Surrogate-model predictions

Crystal & Method & Remark & W$_{sep}$ [J/m^2] \\
\hline
TiSi$_{2}$(111) [Fddd] covered by hexagonal YB$_{2}$(10-11) & ML-predicted r²SCAN+rVV10 & - & 2.76 \\
CsCl-type TbMg(110) covered by cubic LaRh$_{2}$(111) & ML-predicted r²SCAN+rVV10 & - & 2.15 \\
monoclinic Sr$_{2}$B$_{2}$O$_{5}$(001) covered by hexagonal MgB$_{2}$(10-10) & ML-predicted r²SCAN+rVV10 & this method failed a lab check: work of separation & 1.48 \\
I41md TaP(001) on I4/mcm Fe2B(001) & ML-predicted r²SCAN+rVV10 & - & 5.24 \\
orthorhombic LaYO$_{3}$(100) covered by orthorhombic BaZnF$_{4}$(010) & ML-predicted r²SCAN+rVV10 & - & 0.96 \\
α-cristobalite-type SiO$_{2}$(001) covered by Sb(0001) & ML-predicted r²SCAN+rVV10 & this method failed a lab check: a work of adhesion's change between two substrates & 0.81 \\
SiO$_{2}$(110) [I-42d] covered by cubic YMg(100) & ML-predicted r²SCAN+rVV10 & this method failed a lab check: work of separation & 2.69 \\
SiC(110) [F-43m] covered by cubic TiC(100) & ML-predicted r²SCAN+rVV10 & this method failed a lab check: work of separation & 2.83 \\
Ir(001) on Al-ended Ta2AlC(0001) (211 MAX structure) & ML-predicted r²SCAN+rVV10 & this method has passed no lab check, and failed one on pairs that react & 5.86 \\
monoclinic TaAs$_{2}$(20-1) covered by hexagonal ZrNi$_{3}$(10-10) & ML-predicted r²SCAN+rVV10 & - & 3.5 \\
rhombohedral KErTe$_{2}$(10-11) covered by TiSi$_{2}$(001) [Cmcm] & ML-predicted r²SCAN+rVV10 & this method failed a lab check: work of separation & 0.61 \\
tetragonal Ta$_{5}$Ge$_{3}$(110) covered by tetragonal FePt(101) & ML-predicted r²SCAN+rVV10 & - & 3.95 \\
Im-3m Nb(100) on Fm-3m BaS(100) & ML-predicted r²SCAN+rVV10 & this method failed a lab check: work of separation & 1.13 \\
trigonal Tm$_{2}$O$_{2}$S(01-11) covered by monoclinic MoO$_{2}$(100) & ML-predicted r²SCAN+rVV10 & this method failed a lab check: work of separation & 1.5 \\
B-terminated ScB$_{2}$(11−21) covered by Ni(111) & ML-predicted r²SCAN+rVV10 & this method has passed no lab check, and failed one on pairs that react & 4.97 \\
cubic CsF(100) covered by tetragonal Ba$_{3}$TiS$_{5}$(001) & ML-predicted r²SCAN+rVV10 & - & 0.58 \\
marcasite-type OsSb$_{2}$(010) covered by orthorhombic RuSb$_{2}$(010) & ML-predicted r²SCAN+rVV10 & - & 3.1 \\
P6/mmm ScB2(11-20) on Pm-3m ScRh3(100) & ML-predicted r²SCAN+rVV10 & - & 4.78 \\
Pa-3 MgTe2(100) on Fm-3m SrSe(100) & ML-predicted r²SCAN+rVV10 & - & 0.32 \\
tetragonal KAlF$_{4}$(001) covered by tetragonal MoO$_{2}$(001) & ML-predicted r²SCAN+rVV10 & this method failed a lab check: work of separation & 0.33 \\
Cu(001) on B2O3(01−11) (trigonal boria structure) & ML-predicted r²SCAN+rVV10 & this method failed a lab check: a work of adhesion's change between two substrates & 0.36 \\
hexagonal Co(10-10) covered by hexagonal La(0001) & ML-predicted r²SCAN+rVV10 & - & 3.49 \\
rhombohedral Bi$_{2}$Te$_{3}$(0001) covered by hexagonal Ti(10-11) & ML-predicted r²SCAN+rVV10 & this method failed a lab check: work of separation & 2.29 \\
rhombohedral InF$_{3}$(10-14) covered by MAX-phase V$_{2}$GaC(0001) & ML-predicted r²SCAN+rVV10 & this method failed a lab check: work of separation & 2.81 \\